Surrogate-model predictions

bixbyite In2O3, interstitial Co beside Y substituting for In | ML-estimated HSE06 | pair binding energy at total charge +3 0.11 eV